Surrogate-model predictions

We ran ML-predicted r²SCAN+rVV10 on a film of tetragonal Zr₉S₂ (001) on cubic TiC (100) and found that its separation work is 3.2 J m⁻².